Surrogate-model predictions for known or invented materials (not first-principles results).

Compound; Space group; Method; Remark; Result
W2In2O7; P2_1/c; ML-DFT-r2SCAN; -; α_h 4.0
Na2HI; R-3m; ML-DFT-HSE06; -; estimated direct band gap with SOC 4.81 eV
H-neodymium borate; -; ML-DFT-r2SCAN; 4f moments left out; magnetization M 0.000 Bohr magnetons per atom
Hf3TiO8; I-42m; ML-DFT-r2SCAN; -; α_e 17.8 Å³ per formula unit